Within ML-r2SCAN+U, CaLaInO4 (Fd-3m) is found to have a predicted energy band gap of 3.19 eV. Within ML-r2SCAN+rVV10 with HSE06 band edges, monoclinic CuAl(10-1)/monoclinic Sr2B2O5(001) (remark: this method failed a lab check) is found to have an n-type Schottky barrier height of 1.41 eV.